# Estimates from a network trained on simulations for possibly hypothetical materials (not calculations)

BaPtGa (Pnma), (101) surface by ML-r2SCAN → work function 2.0 eV